Task: estimate the ML-DFT (r2SCAN) result for C14H14S2 (P21/c).
Answer: modulus of rigidity 4.4 GPa

Q: What does ML-r²SCAN+U+rVV10 give for Zn2CoBr6 (Ibam, no. 72)?
A: The modulus of rigidity is 8 GPa.

Task: estimate the ML-r²SCAN+rVV10 result for K3As (Fm-3m, no. 225).
Answer: modulus of rigidity 9 GPa

Q: What does ML-DFT (r2SCAN) give for PdFe2Ru3Ag12Au18 (P-3m1, no. 164)?
A: The modulus of rigidity is 32 GPa.